Surrogate-model predictions

surrogate r2SCAN+rVV10 predicts that the cubic Ir (100)/monoclinic MoO2 (100) interface has a work of separation of 2.24 J/m².